Properties predicted by machine learning for materials that may not exist

When Al2BeSe4 (Pnma) is calculated with ML-HSE06, the predicted bandgap energy is 2.9 eV.
We ran ML-HSE06 on K2TeI6 (P312) and found that its predicted bandgap energy is 2.3 eV.
When K2Li2IrO4 (P21/c) is calculated with ML-HSE06, the predicted bandgap energy is 2.3 eV.
When MoZn2O5 (P212121) is calculated with ML-HSE06, the predicted bandgap energy is 4.0 eV.
When NaCrVP2O8F2 (P1) is calculated with ML-HSE06, the predicted bandgap energy is 2.3 eV.
When CoSc2IrO8 (P63mc) is calculated with ML-HSE06, the predicted bandgap energy is 0.5 eV.
We ran ML-HSE06 on GaMnMg2LaP4 (P21/c) and found that its predicted bandgap energy is 1.3 eV.
When LiK2As3O9 (P3m1) is calculated with an ML model of an optimally tuned hybrid with spin-orbit coupling, the predicted bandgap energy is 6.7 eV.
When NiAs15 (P-1) is calculated with ML-HSE06, the predicted bandgap energy is 0.3 eV.
When Al3NbB8 (P6/mmm) is calculated with ML-HSE06, the predicted bandgap energy is 0.0 eV.
We ran ML-HSE06 on HoKO4 (P4/nbm) (remark: 4f levels left out) and found that its predicted bandgap energy is 4.9 eV.
When Pd5Fe3Mn10Zr12N25 (P1) is calculated with ML-HSE06, the predicted bandgap energy is 0.0 eV.